Q: What does ML-r2SCAN with HSE06's shift give for amorphous Sr76Si24 oxide (remark: a learned potential made the glass; this method failed a lab check)?
A: The estimated optical band gap (Tauc) is 4.65 eV.

Q: What does ML-DFT-r2SCAN give for the Al-Zn-Ga compound AlZn7Ga4 (P-3m1, No. 164)?
A: The formation enthalpy is 0.09 eV atom⁻¹.